These calculated values have been blurred a little, so none is exact

compound	space group	case	functional	remark	result
wurtzite GaN	P63mc	In at a site normally held by Ga and the N vacancy on neighbouring sites	approximate HSE06	-	energy lowering upon pairing, In_Ga(0) + v_N(+3) → In_Ga–v_N(+3) 0.12 eV
ZnS	F-43m	Al migration by the vacancy mechanism, zinc-blende, on Zn's site, paired with a vacancy of Zn, charge -1	approximate r2SCAN	-	migration energy (in all three dimensions) 1.62 eV
monoclinic HfO2	P21/c	F on O's site next to In on Hf's site	approximate HSE06	-	binding energy of the neutral pair 5.72 eV
bulk 2H-WSe2	-	P in place of one Se atom beside P on the Se site	approximate HSE06	P_Se–P_Se(-1) has its parts in two layers	fixed-charge binding energy for P_Se(-1) + P_Se(0) → P_Se–P_Se(-1) -0.24 eV
bixbyite Sc2O3	-	Zr_Sc-V_O complex	approximate HSE06	at or just beyond a band edge in HSE06	-2/-3 level, VBM-referenced 5.62 eV
hcp Ru	-	Ru-vacancy-assisted migration of Ru-site vanadium	approximate r2SCAN	-	migration barrier in all three dimensions 1.44 eV
α-Al2O3	-	Zn on the Al site next to a Zn atom occupying an Al site	approximate HSE06	-	E_C − ε(0/-1) 7.39 eV
bixbyite Y2O3	-	Hf on Y's site next to Si on Y's site	approximate HSE06	-	transition level above valence band (-1/-2) 5.03 eV